According to ML-hybrid DFT (HSE06), LiCe2Ag3Te3Se3 (space group P3m1) has an estimated band gap E<sub>g</sub> of 0.95 eV.
At the ML-r²SCAN+rVV10 level, a neutral copper monovacancy in tetragonal potassium copper sulfide KCu<sub>2</sub>S<sub>2</sub> (space group #139) (Cu-rich) shows a ΔE<sub>f</sub> of 0.77 eV.